Estimates, from a fitted model

# ML-estimated Vickers hardness [gigapascals]; ML-estimated ΔH_f [eV atom⁻¹]; ML-estimated Debye temperature θ_D [K]; ML-estimated shear modulus [GPa]; ML-estimated total thermal conductivity [W/(m K)]
Ti0.2Nb0.8C 29.0 -0.80 817 210 44
Cu<sub>11</sub>Sb<sub>3</sub>As 3.37 -0.04 262 35.9 21
Na<sub>12</sub>Co<sub>1.3</sub>Pb<sub>3.7</sub> 1.11 -0.15 174 8.9 0.78
Co<sub>2</sub>B<sub>4</sub>Au 13.4 -0.13 500 110 30
SmAsPt 4.27 -1.3 245 47.1 7.3
Zr<sub>3</sub>B<sub>4</sub> 21.6 -1.0 711 170 52
Y3GaN 8.6 -1.1 390 69 21
SnCe 2.14 -0.8 210 30.5 5.2